Machine-learning estimates, not calculations

Compound; Method; Remark; Interfacial work of separation [J/m²]
cubic TiW (100) [bcc (100)]/orthorhombic K2S3 (010) stack; ML-r2SCAN+rVV10; this method failed a lab check: work of separation; 3.55
tetragonal Cr5B3 (101)/hexagonal Hf (10-11) stack; ML-r2SCAN+rVV10; -; 5.23
I41/amd Sn(100) on Pnma Pt2Ge3(100); ML-r2SCAN+rVV10; -; 2
Pm-3m LaSn3(110) on P63/mmc Tm(0001); ML-r2SCAN+rVV10; -; 2.48